ML-r2SCAN+rVV10 with HSE06 band edges gives P6_3/mmc InGaO3(10-12) on a Fm-3m PbF2(111) substrate a valence offset (film less substrate) of -0.29 eV.
ML-r2SCAN+rVV10 with HSE06 band edges gives P4_32_12 ZnP2(001) on a F-43m ZnTe(110) substrate a valence offset (film less substrate) of -0.23 eV.
ML-r2SCAN+rVV10 with HSE06 band edges predicts that Fd-3m Gd2Sn2O7(110) on R-3c LaAlO3(10-14) (remark: 4f levels left out) has a valence offset (film less substrate) of -0.27 eV.
ML-r2SCAN+rVV10 with HSE06 band edges predicts that I-42m Cu2HgSiTe4(110) on a P2_1 HfZrO4(001) [ferroelectric hafnia (100)] substrate has a valence offset (film less substrate) of 3.70 eV.
ML-r2SCAN+rVV10 with HSE06 band edges predicts that P-3m1 Sm2O2S(0001) on a R-3 CaSnO3(10-14) substrate (remark: 4f levels left out) has a valence offset (film less substrate) of 1.63 eV.
ML-r2SCAN+rVV10 with HSE06 band edges gives P4_2/mnm TiO2(110) on a P-3m1 SrMg2N2(0001) substrate a valence offset (film less substrate) of -2.31 eV.
ML-r2SCAN+rVV10 with HSE06 band edges gives Fddd Sc2S3(001) on a R-3c Al2O3(0001) substrate a valence offset (film less substrate) of 2.25 eV.
ML-r2SCAN+rVV10 with HSE06 band edges gives Fm-3m LiF(100) on a R-3m RbTbS2(10-14) substrate (remark: 4f levels left out) a valence offset (film less substrate) of -4.76 eV.
ML-r2SCAN+rVV10 with HSE06 band edges predicts that I4_1/amd Mg2NF(001) on an I-4 ZnAl2Se4(100) substrate has a valence offset (film less substrate) of 2.06 eV.
ML-r2SCAN+rVV10 with HSE06 band edges gives R-3 NiTiO3(0001) on a Fm-3m CaS(100) substrate a valence offset (film less substrate) of -1.24 eV.
ML-r2SCAN+rVV10 with HSE06 band edges predicts that P-3m1 La2O2Se(0001) on a R-3m SnSb2Te4(0001) substrate has a valence offset (film less substrate) of -0.29 eV.
ML-r2SCAN+rVV10 with HSE06 band edges gives Fm-3m BaSe(100) on a F-43m AlAs(110) substrate a valence offset (film less substrate) of -0.53 eV.
ML-r2SCAN+rVV10 with HSE06 band edges gives Pnma Sb2Se3(100) on a Pbca PdS2(001) substrate a valence offset (film less substrate) of -0.31 eV.
ML-r2SCAN+rVV10 with HSE06 band edges predicts that Pa-3 MgSe2(110) on a P-3m1 SnSe2(0001) substrate has a valence offset (film less substrate) of 0.36 eV.
ML-r2SCAN+rVV10 with HSE06 band edges predicts that P6_3mc CdS(10-10) on a Pnma CsPbBr3(010) substrate has a valence offset (film less substrate) of -0.75 eV.
ML-r2SCAN+rVV10 with HSE06 band edges gives R-3 NiTiO3(0001) on a F-43m GaAs(100) substrate, lattice match 4 a valence offset (film less substrate) of -2.70 eV.
ML-r2SCAN+rVV10 with HSE06 band edges predicts that P-3m1 La2O3(0001) on a Fm-3m MgO(100) substrate has a valence offset (film less substrate) of -0.02 eV.
ML-r2SCAN+rVV10 with HSE06 band edges gives Cc Cu2GeS3(010) on a C2/m CuNbO3(110) substrate a valence offset (film less substrate) of 1.00 eV.
ML-r2SCAN+rVV10 with HSE06 band edges gives 6H SiC(0001)A on a P-43m Cu3NbS4(110) substrate a valence offset (film less substrate) of 0.15 eV.
ML-r2SCAN+rVV10 with HSE06 band edges predicts that F-43m BeSe(110) on a P4/nmm LaSF(101) substrate, lattice match 2 has a valence offset (film less substrate) of 0.91 eV.
ML-r2SCAN+rVV10 with HSE06 band edges predicts that Fm-3m CaF2(110) on a P-3m1 BaMg2Bi2(10-11) substrate has a valence offset (film less substrate) of -7.01 eV.
ML-r2SCAN+rVV10 with HSE06 band edges predicts that Fm-3m Cs2GeF6(111) on P63/mmc LiNbO2(0001) has a valence offset (film less substrate) of -7.25 eV.
ML-r2SCAN+rVV10 with HSE06 band edges predicts that Pnma SrTa2O6(001) on a Pm-3m PbTiO3(110) substrate, lattice match 2 has a valence offset (film less substrate) of -1.19 eV.
ML-r2SCAN+rVV10 with HSE06 band edges predicts that Fm-3m NaF(100) on a F-43m BAs(111)A substrate, lattice match 2 has a valence offset (film less substrate) of -4.27 eV.
ML-r2SCAN+rVV10 with HSE06 band edges predicts that Cmcm Al2TiO5(010) on a Cmcm Ta3N5(110) substrate has a valence offset (film less substrate) of -2.21 eV.
ML-r2SCAN+rVV10 with HSE06 band edges gives F-43m BP(110) on a F-43m BeSe(110) substrate a valence offset (film less substrate) of 1.11 eV.
ML-r2SCAN+rVV10 with HSE06 band edges predicts that Fm-3m SnTe(100) on an I-42m Cu2CdSiTe4(001) substrate has a valence offset (film less substrate) of 0.55 eV.
ML-r2SCAN+rVV10 with HSE06 band edges predicts that Pmc2_1 AlGaN2(100) [wurtzite (11-20)] on a P4_2/ncm AuI(001) substrate has a valence offset (film less substrate) of -1.19 eV.
ML-r2SCAN+rVV10 with HSE06 band edges predicts that R-3 SbI3(10-11) on Pm-3m LaAlO3(110) has a valence offset (film less substrate) of 1.40 eV.
ML-r2SCAN+rVV10 with HSE06 band edges predicts that P4_2/mnm SnO2(100) on an I-42d CuBSe2(101) substrate has a valence offset (film less substrate) of -2.84 eV.
ML-r2SCAN+rVV10 with HSE06 band edges predicts that Pn-3m Cu2O(110) on Fddd Ag2SO4(001) has a valence offset (film less substrate) of 1.37 eV.
ML-r2SCAN+rVV10 with HSE06 band edges gives Pnma Ca3AsN(100) on a Cmcm InPO4(001) substrate a valence offset (film less substrate) of 3.02 eV.